These calculated values have been blurred a little, so none is exact

[approximate HSE06] monoclinic HfO2, La on Hf's site next to Ta on Hf's site: binding energy (attraction positive) for La_Hf(0) + Ta_Hf(+1) → La_Hf–Ta_Hf(+1) = 0.03 eV